Surrogate-model predictions for real and hypothetical materials (not simulated directly).

monoclinic Ba4Ac8Be4Se15S5 [P21] by ML-HSEsol => ε(0) 16.5
rhombohedral Fe3O3(AsO4) [R3m] by ML-r2SCAN+U and HSE06 => ε(0) 12.2